Estimates, from a fitted model

# ML-estimated elastic constant C44 [gigapascals]; ML-estimated formation enthalpy [eV/atom]; ML-estimated elastic modulus E [GPa]
manganese cobalt silicide (Mn0.85Co0.15Si), 110 -0.38 260
HfMg3Ru2 intermetallic [Fd-3m, No. 227], 59 -0.28 130
cadmium hydride (CdH2), 14.0 0.17 38
Sc2.925Ca0.081Co0.0021Mg0.0669Al1.9Si3O12, 98 -3.50 260
Hf0.9Dy0.1 intermetallic, 50 -0.07 130
SrICl, 13.3 -2.44 34